A fitted model's guesses for real and hypothetical materials (not first-principles results).

formula	symmetry	case	functional	valence band maximum below the vacuum level [eV]
GdB2I7Cl2	C2/m, No. 12	(10-1) surface	ML-r2SCAN+rVV10	6.6